Crystal  Symmetry  Case  Method  Result
CuZn3Ge8Te12  Cm  -  ML-r²SCAN+rVV10  modulus of rigidity (G) 21 GPa
ScGa2AlS6  C2/c  (110) surface, from the bulk band edges  ML-DFT-HSE06  ionization potential (IP) 7.0 eV